Machine-learning estimates (not calculations):

| crystal | space group | case | theory | remark | result |
|---|---|---|---|---|---|
| Sc6MgN2 | P-3m1 | (01-11) surface | ML-r²SCAN | - | work function 3.32 eV |
| AgCa on amorphous ZrO2 | - | - | ML-r²SCAN | a learned potential made the glass | unrelaxed work of separation 2.69 J/m² |